## MgPd3O6 (Cmmm)
ML-DFT (r2SCAN) results
shear elastic modulus: 70 GPa

## Hf5ZrMo4Re2 (Amm2)
ML-DFT (r2SCAN) results
shear elastic modulus: 64 GPa

## BiInS2 (R-3m)
ML-DFT (r2SCAN) results
shear elastic modulus: 18.7 GPa

## MnFeCoRh (F-43m)
ML-DFT (r2SCAN) results
shear elastic modulus: 95 GPa